Predictions of a model fitted to DFT for possibly hypothetical materials (not first-principles results):

an ML model of a learned potential predicts that amorphous Ge34Sb15Se34Te17 has a ρ of 5.1 g/cm3.